{"formula": "amorphous Si48Ti52 at 2.488 g/cm³", "xc": "ML-r2SCAN+rVV10", "remark": "a learned potential made the glass", "modulus of elasticity [GPa]": 161}
{"formula": "iron-lanthanum-titanium-phosphorus metallic glass (76 at.% Fe, 7 at.% La, 5 at.% Ti and 12 at.% P)", "xc": "ML-DFT (r2SCAN)", "remark": "a learned potential made the glass; the modulus is about 15% above a fully relaxed glass's", "modulus of elasticity [GPa]": 113}
{"formula": "amorphous Ba/Ge-doped Ta2O5 (11 cation % Ba and 10 cation % Ge)", "xc": "ML-r2SCAN+rVV10", "remark": "a learned potential made the glass", "modulus of elasticity [GPa]": 82}
{"formula": "a-La29.9Na20O40.6N9.5", "xc": "ML-r2SCAN+rVV10", "remark": "a learned potential made the glass", "modulus of elasticity [GPa]": 57}
{"formula": "a-(Sn0.65Hf0.35)O2", "xc": "ML-r2SCAN+rVV10", "remark": "a learned potential made the glass", "modulus of elasticity [GPa]": 135}
{"formula": "amorphous zirconium-hafnium-boron-nitrogen (11 at.% Zr, 10 at.% Hf, 52 at.% B and 27 at.% N, 2.748 g/cm3)", "xc": "ML-r2SCAN+rVV10", "remark": "a learned potential made the glass", "modulus of elasticity [GPa]": 317}
{"formula": "a-Si-Ta-La-O (cation ratio Si:Ta:La = 56:26:18)", "xc": "ML-r2SCAN+rVV10", "remark": "a learned potential made the glass", "modulus of elasticity [GPa]": 69}
{"formula": "a-Bi-La-Ti-O (cation ratio Bi:La:Ti = 56:34:10)", "xc": "ML-r2SCAN+rVV10", "remark": "a learned potential made the glass", "modulus of elasticity [GPa]": 51.8}
{"formula": "amorphous nickel-nitrogen-hydrogen (44 at.% Ni, 19 at.% N and 37 at.% H, 1.816 g/cm3)", "xc": "ML-r2SCAN+rVV10", "remark": "a learned potential made the glass", "modulus of elasticity [GPa]": 78}
{"formula": "a-(La0.7Al0.3)2O3", "xc": "ML-r2SCAN+rVV10", "remark": "a learned potential made the glass", "modulus of elasticity [GPa]": 85}
{"formula": "amorphous germanium-silicon-selenium (16 at.% Ge, 27 at.% Si and 57 at.% Se)", "xc": "ML-r2SCAN+rVV10", "remark": "a learned potential made the glass", "modulus of elasticity [GPa]": 20.4}
{"formula": "amorphous Si69B23Cr8", "xc": "ML-DFT (r2SCAN)", "remark": "a learned potential made the glass; the modulus is about 15% above a fully relaxed glass's", "modulus of elasticity [GPa]": 110}
{"formula": "aluminum-gallium-antimony metallic glass (55 at.% Al, 31 at.% Ga and 14 at.% Sb)", "xc": "ML-r2SCAN+rVV10", "remark": "a learned potential made the glass", "modulus of elasticity [GPa]": 69}
{"formula": "amorphous hafnium-tellurium-selenium (11 at.% Hf, 69 at.% Te and 20 at.% Se)", "xc": "ML-r2SCAN+rVV10", "remark": "a learned potential made the glass", "modulus of elasticity [GPa]": 21.1}
{"formula": "a-Si0.14B0.86:H (14 at.% H, 2.146 g/cm3)", "xc": "ML-r2SCAN+rVV10", "remark": "a learned potential made the glass", "modulus of elasticity [GPa]": 206}
{"formula": "amorphous hafnium-germanium-phosphorus-selenium (44 at.% Hf, 6 at.% Ge, 10 at.% P and 40 at.% Se)", "xc": "ML-r2SCAN+rVV10", "remark": "a learned potential made the glass", "modulus of elasticity [GPa]": 78}
{"formula": "a-(Si0.76Hf0.24)O2", "xc": "ML-r2SCAN+rVV10", "remark": "a learned potential made the glass", "modulus of elasticity [GPa]": 70}
{"formula": "amorphous germanium-tellurium-sulfur (13 at.% Ge, 61 at.% Te and 26 at.% S)", "xc": "ML-r2SCAN+rVV10", "remark": "a learned potential made the glass", "modulus of elasticity [GPa]": 18.5}
{"formula": "amorphous Hf70Si17Al13 oxynitride with 50% N", "xc": "ML-r2SCAN+rVV10", "remark": "a learned potential made the glass", "modulus of elasticity [GPa]": 164}
{"formula": "cobalt-zirconium metallic glass (84 at.% Co and 16 at.% Zr)", "xc": "ML-DFT (r2SCAN)", "remark": "a learned potential made the glass; the modulus is about 15% above a fully relaxed glass's", "modulus of elasticity [GPa]": 141}
{"formula": "iron-gold-boron metallic glass (78 at.% Fe, 7 at.% Au and 15 at.% B)", "xc": "ML-DFT (r2SCAN)", "remark": "a learned potential made the glass; the modulus is about 15% above a fully relaxed glass's", "modulus of elasticity [GPa]": 146}
{"formula": "amorphous Ni85Y10Al5 oxynitride with 19% N", "xc": "ML-r2SCAN+rVV10", "remark": "a learned potential made the glass", "modulus of elasticity [GPa]": 107}
{"formula": "a-In-Te-Sn-Mg-O (cation ratio In:Te:Sn:Mg = 37:35:20:8)", "xc": "ML-r2SCAN+rVV10", "remark": "a learned potential made the glass", "modulus of elasticity [GPa]": 81}
{"formula": "iron-manganese-zirconium metallic glass (64 at.% Fe, 24 at.% Mn and 12 at.% Zr)", "xc": "ML-DFT (r2SCAN)", "remark": "a learned potential made the glass; the modulus is about 15% above a fully relaxed glass's", "modulus of elasticity [GPa]": 120}